Surrogate-model predictions (not simulated directly)

non-crystalline 85HfO₂·15GeO₂
functional: ML-DFT-r2SCAN
remark: a learned potential made the glass
static dielectric constant: 17

cesium calcium tribromide(1 0 0) slab in Pnma, no. 62
functional: ML-r²SCAN+rVV10
surface energy: 0.3 J/m²